Neural-network predictions for materials that may not exist:

[ML-r²SCAN] Co₃ZrHf₂ (No. 123), (100) surface: surface energy = 2.5 J/m²